Within ML-r²SCAN, Na₃Ti₂₅Se₆S₄ in P4mm is found to have an ε″ (interband, 0.75 eV) of 31.5.